Estimates for ideal, clean interfaces

molybdenum dioxide (010) (P2<sub>1</sub>/c)/FeNi (101) (P4/mmm) interface; ML-r2SCAN+rVV10; work of separation 2.28 J/m2
Zr<sub>5</sub>Si<sub>3</sub> (10-10) (P6<sub>3</sub>/mcm)/Zr<sub>5</sub>Al<sub>3</sub>C (10-10) (P6<sub>3</sub>/mcm) interface; ML-r2SCAN+rVV10; work of separation 4.11 J/m2
titanium nitride (100) (Fm-3m)/Cu<sub>15</sub>Si<sub>4</sub> (100) (I-43d) interface; ML-r2SCAN+rVV10; work of separation 1.79 J/m2
platinum (001)/palladium silicide (0001) (Fe2P type) interface; ML-r2SCAN+rVV10 (remark: this method has passed no lab check, and failed one on pairs that react); work of separation 3.85 J/m2
Ti<sub>3</sub>AlN (110) (Pm-3m)/cadmium sulfide (11-20) (P6<sub>3</sub>mc) interface; ML-r2SCAN+rVV10 (remark: this method failed a lab check: work of separation); work of separation 2.7 J/m2
Pnnm NiSb2(010) on P42/m PdS(110); ML-r2SCAN+rVV10 (remark: this method failed a lab check: work of separation); work of separation 1.04 J/m2
dinickel silicide (001) (Pnma)/actinium dihydride (111) (Fm-3m) interface; ML-r2SCAN+rVV10; work of separation 2.45 J/m2
P4/mbm V3B2(100) on C2/m Ni3Sn4(001); ML-r2SCAN+rVV10; work of separation 3.83 J/m2
barium telluride (100) (Fm-3m)/ZnO<sub>2</sub>H<sub>2</sub> (001) (P2<sub>1</sub>2<sub>1</sub>2<sub>1</sub>) interface; ML-r2SCAN+rVV10; work of separation 1.18 J/m2
copper (001)/barium fluoride (110) (fluorite type) interface; ML-r2SCAN+rVV10 (remark: this method failed a lab check: a work of adhesion's change between two substrates); work of separation 0.44 J/m2
calcium magnesium nitride (0001) (P-3m1)/potassium sulfide (111) (Fm-3m) interface; ML-r2SCAN+rVV10; work of separation 0.3 J/m2
hafnium diboride (10-11) (P6/mmm)/dititanium carbide (110) (Fd-3m) interface; ML-r2SCAN+rVV10; work of separation 4.45 J/m2
Fd-3m LaNi2(111) on I4/mmm Ca4As2O(103); ML-r2SCAN+rVV10 (remark: this method failed a lab check: work of separation); work of separation 1.62 J/m2
Pd<sub>7</sub>Se<sub>2</sub> (001) (P2<sub>1</sub>/c)/ScPt (110) (Pm-3m) interface; ML-r2SCAN+rVV10; work of separation 2.96 J/m2
LaGa<sub>2</sub> (10-11) (P6/mmm)/ScAlN<sub>2</sub> (110) (Pmc2<sub>1</sub>) [wurtzite (10-10)] interface; ML-r2SCAN+rVV10 (remark: this method failed a lab check: work of separation); work of separation 1.51 J/m2
Fm-3m CdF2(110) on Pnma LaCrO3(100); ML-r2SCAN+rVV10; work of separation 1.81 J/m2